ML estimates for materials that may not exist (not calculations).

At the ML-r2SCAN+U+rVV10 shifted to the HSE06 gap level, RbMnVCl4 (P21/m, monoclinic) shows a photon energy at which the direct absorption coefficient reaches 10 μm⁻¹ of 5.22 eV. According to ML-r2SCAN+rVV10 shifted to the HSE06 gap, PdAl4Te7 (Pmn21, orthorhombic) has a photon energy at which the direct absorption coefficient reaches 10 μm⁻¹ of 1.56 eV. At the ML-r2SCAN+U+rVV10 shifted to the HSE06 gap level, Tl2CoBr4 (P21/m, monoclinic) shows a photon energy at which the direct absorption coefficient reaches 10 μm⁻¹ of 4.10 eV. According to ML-r2SCAN+rVV10 shifted to the HSE06 gap, LaLiSeS (R-3m, rhombohedral) has a photon energy at which the direct absorption coefficient reaches 10 μm⁻¹ of 3.79 eV. At the ML-r2SCAN+rVV10 shifted to the HSE06 gap level, Si4H8ClSO2 (P212121) shows a photon energy at which the direct absorption coefficient reaches 10 μm⁻¹ of 6.22 eV. At the ML-r2SCAN+rVV10 shifted to the HSE06 gap level, C8H9F8N4PbY (R3m, rhombohedral) shows a photon energy at which the direct absorption coefficient reaches 10 μm⁻¹ of 5.69 eV. At the ML-r2SCAN+rVV10 shifted to the HSE06 gap level, Hf2OS3 (P21/m) shows a photon energy at which the direct absorption coefficient reaches 10 μm⁻¹ of 3.31 eV. According to ML-r2SCAN+rVV10 shifted to the HSE06 gap, RuBrF3 (Pmn21, orthorhombic) has a photon energy at which the direct absorption coefficient reaches 10 μm⁻¹ of 2.51 eV. According to ML-r2SCAN+rVV10 shifted to the HSE06 gap, MgCoS2 (P42/nmc, tetragonal) has a photon energy at which the direct absorption coefficient reaches 10 μm⁻¹ of 3.41 eV. According to ML-r2SCAN+rVV10 shifted to the HSE06 gap, CuHfSnO5 (P1, triclinic) has a photon energy at which the direct absorption coefficient reaches 10 μm⁻¹ of 3.78 eV. According to ML-r2SCAN shifted to the HSE06 gap, KNaCrO4 (I-4, tetragonal) has a photon energy at which the direct absorption coefficient reaches 10 μm⁻¹ of 4.61 eV. At the ML-r2SCAN shifted to the HSE06 gap level, Ba2ScNbS6 (Fm-3m, cubic) shows a photon energy at which the direct absorption coefficient reaches 10 μm⁻¹ of 1.52 eV. According to ML-r2SCAN+rVV10 shifted to the HSE06 gap, Na2Li2SrBi2 (R-3m, rhombohedral) has a photon energy at which the direct absorption coefficient reaches 10 μm⁻¹ of 1.97 eV. At the ML-r2SCAN+rVV10 shifted to the HSE06 gap level, ordered Rb1.5K0.5S (P-4m2, tetragonal) shows a photon energy at which the direct absorption coefficient reaches 10 μm⁻¹ of 3.95 eV. According to ML-r2SCAN+rVV10 shifted to the HSE06 gap, RbNa2KCl4 (Cmcm) has a photon energy at which the direct absorption coefficient reaches 10 μm⁻¹ of 7.21 eV. At the ML-r2SCAN shifted to the HSE06 gap level, Na3In2(VO4)3 (C2/c, monoclinic) shows a photon energy at which the direct absorption coefficient reaches 10 μm⁻¹ of 5.02 eV.